Properties predicted by machine learning for known or invented materials.

junction between β-AlxIn1−xGaO3 (x = 0.75) and β-AlGaO3, coherently strained to (−201)-oriented β-Al1.5Ga0.5O3 by an ML model of a dielectric-dependent hybrid+SOC (remark: this method failed a lab check) => hole barrier from the first layer into the second 0.34 eV
LaScO3/Na0.5Ag0.5Nb0.25Sb0.75O3 on KNbO3(001) by an ML model of a dielectric-dependent hybrid+SOC (remark: this method failed a lab check) => hole barrier from the first layer into the second -0.34 eV
β-Al0.75Ga1.25O3/β-Al1.5In0.5O3 on β-Al0.5Ga1.5O3(−201) by an ML model of a dielectric-dependent hybrid+SOC (remark: this method failed a lab check) => hole barrier from the first layer into the second -0.11 eV
junction between β-Al0.5In0.25Ga1.25O3 and β-AlxIn1−xGaO3 (x = 0.75), coherently strained to (001)-oriented β-AlIn0.25Ga0.75O3 by an ML model of a dielectric-dependent hybrid+SOC (remark: this method failed a lab check) => hole barrier from the first layer into the second 0.10 eV
junction between β-Al0.25In0.5Ga1.25O3 and β-Al1.5In0.25Ga0.25O3, coherently strained to (001)-oriented β-Ga2O3 by an ML model of a dielectric-dependent hybrid+SOC (remark: this method failed a lab check) => hole barrier from the first layer into the second 0.48 eV
junction between β-AlxIn1−xGaO3 (x = 0.75) and β-Al0.5In0.25Ga1.25O3, coherently strained to (−201)-oriented β-AlGaO3 by an ML model of a dielectric-dependent hybrid+SOC (remark: this method failed a lab check) => hole barrier from the first layer into the second -0.11 eV
LaInO3/YGaO3 on LaAl0.25Y0.75O3(001) by an ML model of a dielectric-dependent hybrid+SOC (remark: this method failed a lab check) => hole barrier from the first layer into the second 0.12 eV
junction between LaAlxSc1−xO3 (x = 0.5) and K0.5Ag0.5Ta0.5Nb0.5O3, coherently strained to (001)-oriented NaTa0.5Nb0.5O3 by an ML model of a dielectric-dependent hybrid+SOC (remark: this method failed a lab check) => hole barrier from the first layer into the second -0.47 eV
junction between PbSnxTi1−xO3 (x = 0.5) and lead metastannate, coherently strained to (001)-oriented GdScO3 by an ML model of a dielectric-dependent hybrid+SOC (remark: this method failed a lab check) => hole barrier from the first layer into the second 0.26 eV
La0.5Bi0.5ScO3/NaTa0.5Sb0.5O3 on NdScO3(001) by an ML model of a dielectric-dependent hybrid+SOC (remark: this method failed a lab check) => hole barrier from the first layer into the second 1.13 eV
junction between KTaxNb1−xO3 (x = 0.25) and KTaxNb1−xO3 (x = 0.5), coherently strained to (001)-oriented LaAl0.75Y0.25O3 by an ML model of a dielectric-dependent hybrid+SOC (remark: this method failed a lab check) => hole barrier from the first layer into the second 0.06 eV
junction between sodium niobate and lanthanum scandate, coherently strained to (001)-oriented Ba0.5Pb0.5GeO3 by an ML model of a dielectric-dependent hybrid+SOC (remark: this method failed a lab check) => hole barrier from the first layer into the second -0.15 eV